Surrogate-model predictions

ML-predicted HSE06 predicts that a nearest-neighbor pair of beryllium substituting for hafnium and barium replacing a hafnium atom in monoclinic HfO2 (P21/c) has a binding energy in the neutral charge state of 2.59 eV. ML-HSE06 gives Hf on Zr's site next to Te on O's site in monoclinic ZrO2 a binding energy of the complex formed via Hf_Zr(0) + Te_O(0) → Hf_Zr–Te_O(0) of 0.07 eV. ML-estimated HSE06 gives a nearest-neighbor pair of P on the Si site and Cl in place of one Si atom in 4H-SiC (P63mc) a pair binding energy at total charge +2 of 0.06 eV. ML-estimated HSE06 gives As at a site normally held by Sb and an interstitial Mn atom side by side in zinc-blende GaSb (remark: shallow levels aren't counted) a +2/+1 level relative to the VBM of 0.03 eV. ML-estimated HSE06 gives diffusion of interstitial vanadium in Y2O3 (Ia-3, No. 206) (bixbyite, 3+ charge state) a migration barrier of 1.99 eV. ML-predicted HSE06 predicts that a nearest-neighbor pair of a manganese interstitial and zinc substituting for lanthanum in hexagonal La2O3 has a binding energy for Zn_La(-1) + Mn_i(+1) → Zn_La–Mn_i(0) of 1.18 eV. ML-predicted HSE06 predicts that one C atom in place of a host O atom as a nearest neighbour of the N interstitial in alpha-quartz SiO2 has an energy lowering upon pairing, C_O(-2) + N_i(-1) → C_O–N_i(-3) of -0.86 eV. ML-estimated HSE06 predicts that the nearest-neighbour pair of the C_Ge substitutional defect and Be on the Ge sublattice in quartz-type GeO2 has a Fermi-level-dependent binding energy at the conduction band's bottom of 0.15 eV. ML-estimated HSE06 predicts that the 1NN complex of substitutional Ag on the Zn site with P substituting for Zn in zinc-blende ZnS (F-43m) (remark: shallow levels aren't counted) has a location of ε(0/-2) above the valence band edge of 2.73 eV. ML-estimated r2SCAN gives the Pd_Si–V_Si complex [+1] in Si (Fd-3m) (diamond-cubic) a migration barrier of 1.18 eV. ML-HSE06 gives the B_Ga-Nb_Ga pair in zinc-blende GaAs a binding energy of the +1 complex of 0.03 eV. ML-predicted HSE06 predicts that one O atom in an interstitial position with the S-on-O substitution as its nearest neighbour in β-Ga2O3 (remark: shallow levels aren't counted) has a thermodynamic charge transition level (+4/+2) from the valence band of 1.24 eV. ML-estimated HSE06 predicts that C on Al's site next to interstitial vanadium (V, which isn't a vacancy) in α-Al2O3 (R-3c) has an Eb (C_Al^{+} + vanadium_i^{3+} → (C_Al–vanadium_i)^{4+}, > 0 is attractive) of 0.69 eV. ML-predicted r2SCAN gives Li(W) diffusing via V(W) in bcc W a migration enthalpy of 1.75 eV. ML-HSE06 predicts that Cu at an interstitial site with Ti substituting for Ga as its nearest neighbour in zinc-blende GaP has a binding energy (positive if they attract) (between neutral defects) of 1.05 eV. surrogate HSE06 predicts that Be on Mo's site next to a vacancy of Mo in bulk 2H-MoS2 has a defect-pair binding energy for Be_Mo(0) + v_Mo(0) → Be_Mo–v_Mo(0) of 1.84 eV.